Machine-learning estimates, not calculations

Within ML-predicted r2SCAN+rVV10, a Mg(10-11) (P6_3/mmc)/MgB2(0001) (P6/mmm) stack is found to have a work of separation of 3.56 J/m². Within ML-predicted r2SCAN+rVV10, a ThO2(110) (Fm-3m)/Cr2O3(01-12) (R-3c) stack is found to have a work of separation of 1.41 J/m². Within ML-predicted r2SCAN+rVV10, a Ta3B2(100) (P4/mbm)/Si(110) (Fd-3m) stack (remark: this method failed a lab check: work of separation) is found to have a work of separation of 3.57 J/m². Within ML-predicted r2SCAN+rVV10, an AlB2(0001) (P6/mmm)/Cr2AlC(0001) (P6_3/mmc) stack is found to have a work of separation of 5.21 J/m².